Estimated by a model fitted to DFT

thallium iodide (001)/RbNdSe2 (10-14) junction / ML-r²SCAN+rVV10 / work per unit area to separate the interface into two free surfaces 0.43 J/m2
scandium oxysulfide (0001)/germanium monosulfide (100) junction / ML-r²SCAN+rVV10 / work per unit area to separate the interface into two free surfaces 0.35 J/m2
NdZn (110)/dinickel silicide (100) junction / ML-r²SCAN+rVV10 / work per unit area to separate the interface into two free surfaces 3.3 J/m2
tantalum nitride (11-20) (P-6m2)/nickel carbide (01-12) junction / ML-r²SCAN+rVV10 / work per unit area to separate the interface into two free surfaces 4 J/m2
I4/mcm TiSb2(110) on I41/amd LuPO4(110) / ML-r²SCAN+rVV10 (remark: this method failed a lab check: work of separation) / work per unit area to separate the interface into two free surfaces 1.14 J/m2
Fd-3m C(100) on P42/m PdS(001) / ML-r²SCAN+rVV10 / work per unit area to separate the interface into two free surfaces 2.09 J/m2
trinickel diselenide (11-20)/gallium germanium telluride (0001) junction / ML-r²SCAN+rVV10 (remark: this method failed a lab check: work of separation) / work per unit area to separate the interface into two free surfaces 1.06 J/m2
Pbcn W2C(010) on Pnnm CrB4(001) / ML-r²SCAN+rVV10 / work per unit area to separate the interface into two free surfaces 5.83 J/m2
Ir(111) on TiO2(100) (rutile structure) / ML-r²SCAN+rVV10 (remark: this method failed a lab check: a work of adhesion's change between two substrates) / reversible work per unit area to separate the interface into two free surfaces 0.98 J/m2
osmium (0001)/SrBi2O4 (100) junction / ML-r²SCAN+rVV10 (remark: this method failed a lab check: work of separation) / work per unit area to separate the interface into two free surfaces 1.1 J/m2
tantalum tetratelluride (100)/SrNiF6 (10-10) junction / ML-r²SCAN+rVV10 (remark: this method failed a lab check: work of separation) / work per unit area to separate the interface into two free surfaces 0.58 J/m2
SrTl (111)/barium hydride iodide (001) junction / ML-r²SCAN+rVV10 (remark: this method failed a lab check: work of separation) / work per unit area to separate the interface into two free surfaces 0.33 J/m2